Machine-learning estimates, not calculations

| formula | space group | case | theory | result |
|---|---|---|---|---|
| Cu2O | Pn-3m | interstitial H next to interstitial Li | estimated HSE06 hybrid DFT | E_bind (H_i^-1 + Li_i^+1 ⇌ (H_i–Li_i)^0, positive means attraction) 1.09 eV |
| MgO | Fm-3m, No. 225 | F-Fe pair (F_O–Fe_i) | ML-estimated HSE06 hybrid DFT | E_bind (F_O^+1 + Fe_i^+3 ⇌ (F_O–Fe_i)^+4, positive means attraction) -1.4 eV |